Q: What does ML-r2SCAN + spin-orbit coupling give for Br5 Cd1 Cs1 K2 (space group I4/mcm, tetragonal)?
A: The hole-band spin splitting is 0.00 meV.

Task: estimate the ML-r2SCAN + spin-orbit coupling result for C11H7LiO3 (space group P-1, triclinic).
Answer: hole-band spin splitting 0.00 meV

Q: What does ML-r2SCAN + spin-orbit coupling give for InScO3 (space group Pnma)?
A: The hole-band spin splitting is 0.00 meV.

Task: estimate the ML-r2SCAN + spin-orbit coupling result for Lu2 O7 Sn2 (space group C2/m, monoclinic).
Answer: hole-band spin splitting 0.00 meV

Q: What does ML-r2SCAN + spin-orbit coupling give for Br2 H14 N2 O3 Si15 (space group P-1, triclinic)?
A: The hole-band spin splitting is 0.00 meV.

Task: estimate the ML-r2SCAN + spin-orbit coupling result for Fr2 O6 Sr2 U1 (space group C2/m, monoclinic).
Answer: hole-band spin splitting 0.00 meV

Task: estimate the ML-r2SCAN + spin-orbit coupling result for Na2 P3 (space group C2/m, monoclinic).
Answer: hole-band spin splitting 0.00 meV

Q: What does ML-r2SCAN + spin-orbit coupling give for Ni1 O6 Sr1 Zn2 (space group P63mc, hexagonal)?
A: The hole-band spin splitting is 0.01 meV.